Rough figures, taken from calculations and perturbed at random

formula	symmetry	case	theory	remark	result
monoclinic hafnium zirconate	Pc, #7	Sr(Hf)–H(i), an ordered alloy	approximate hybrid DFT (HSE06)	the host may rearrange around Sr_Hf–H_i(+1)	trap level Et − Ev (+/−) 0.84 eV
monoclinic ZrO2	P21/c	Ge on Zr's site next to a vacancy of Zr	approximate hybrid DFT (HSE06)	the host may rearrange around Ge_Zr–v_Zr(-2); Ge_Zr–v_Zr(-4) may not be converged	trap level Et − Ev (2−/4−) 2.97 eV